Surrogate-model predictions

1. monoclinic HfO2, Sr-on-Hf substitution next to one Si atom in place of a host O atom: ML-predicted HSE06 (remark: shallow levels aren't counted) transition level for -1/-2 relative to the VBM 3.45 eV
2. monoclinic Ga2O3, Ta at a site normally held by Ga adjacent to the Te-on-O substitution: ML-estimated HSE06 (remark: shallow levels aren't counted) thermodynamic charge transition level (+2/+1) from the valence band 3.25 eV
3. α-GaN, sulfur replacing a nitrogen atom next to an extra, interstitial oxygen atom: ML-HSE06 (remark: shallow levels aren't counted) ε(+1/-1) − E_V 2 eV
4. c-BAs, vacancy of B next to interstitial O: ML-estimated HSE06 (remark: shallow levels aren't counted) +1/0 level relative to the VBM 0.02 eV
5. sapphire (Al2O3), Be on Al's site next to interstitial Cl: ML-predicted HSE06 (remark: shallow levels aren't counted) +2/+1 level, VBM-referenced 0.68 eV
6. cubic BN, nearest-neighbor pair of Y at a B site and a Re_B substitution: ML-HSE06 (remark: shallow levels aren't counted) transition level above valence band (+2/+1) 2.58 eV
7. silicon, single F interstitial and Se on the Si sublattice side by side: ML-estimated HSE06 (remark: shallow levels aren't counted) +1/0 ionization level above the VBM 1.11 eV
8. 4H-SiC, F on the C sublattice as a nearest neighbour of the Be interstitial: estimated HSE06 (remark: shallow levels aren't counted) transition level above valence band (0/-1) 2.83 eV